Rough figures, taken from calculations and perturbed at random

{"formula": "m-hafnium oxide", "case": "C–C complex (C_O–C_O)", "xc": "approximate HSE06", "remark": "C_O–C_O(+4) has rearranged away from the named sites; a level of C_O–C_O may be missing", "transition level ε(4+/2+) measured from the VBM [eV]": 1.62}
{"formula": "quartz (silica)", "sg": "P3221", "case": "Ge–B complex (Ge_Si–B_Si)", "xc": "approximate HSE06", "transition level ε(+/0) measured from the VBM [eV]": 0.25}
{"formula": "wurtzite gallium nitride", "sg": "P63mc", "case": "Li–Li complex (Li_i–Li_Ga)", "xc": "approximate HSE06", "transition level ε(0/-) measured from the VBM [eV]": 1.18}
{"formula": "HfZrO4", "sg": "Pc", "case": "Mg on Hf's site next to Ta on Hf's site, an ordered alloy", "xc": "approximate HSE06", "transition level ε(0/-) measured from the VBM [eV]": 0.64}